Estimates, from a fitted model

compound | ML-estimated static dielectric constant
K3NbP2O9, 9.0
K0.2Rb0.8F, 6.3
Ca4SmBi3O10, 20.7
Dy3O12Y5, 12.6
V2Se2O3, 10.5
Ho2TeO2, 19.8
SbSe3, 30.7
Y2Zr2Se2O5, 20.8